Estimates for ideal, clean interfaces

Compound	Functional	Remark	Separation work [J m⁻²]
rhombohedral CdCN2 (01-12) with a tetragonal TiGa3 (001) overlayer	surrogate r²SCAN+rVV10	this method failed a lab check: work of separation	1.4
rhombohedral Al2O3 (0001) with a hexagonal Be (0001) overlayer	surrogate r²SCAN+rVV10	this method failed a lab check: work of separation	0.9
CsCl-type TbZn (110) with a trigonal Ti2O (10-10) overlayer	surrogate r²SCAN+rVV10	-	3.2
orthorhombic PbCl2 (001) with a hexagonal Ti (10-10) overlayer	surrogate r²SCAN+rVV10	this method failed a lab check: work of separation	1.8
tetragonal NbTe4 (100) with an orthorhombic V3B4 (001) overlayer	surrogate r²SCAN+rVV10	-	2.3
cubic CeO2 (111) with a monoclinic TaSb2 (001) overlayer	surrogate r²SCAN+rVV10	this method failed a lab check: work of separation	2.6
cubic InSb (111)B with a hexagonal NbSe2 (0001) overlayer	surrogate r²SCAN+rVV10	this method failed a lab check: work of separation	0.5
tetragonal InBi (102) with a hexagonal WC (11-20) overlayer	surrogate r²SCAN+rVV10	-	2.1
trigonal Ti6O (0001) with a trigonal Ti3O (0001) overlayer	surrogate r²SCAN+rVV10	-	4.7
orthorhombic Cr3C2 (100) with a cubic Fe (110) overlayer	surrogate r²SCAN+rVV10	-	5
orthorhombic MgSiN2 (100) with a rhombohedral As (0001) overlayer	surrogate r²SCAN+rVV10	this method failed a lab check: work of separation	0.7
perovskite CaSnO3 (001) with a trigonal BaMg2Bi2 (10-11) overlayer	surrogate r²SCAN+rVV10	-	1.1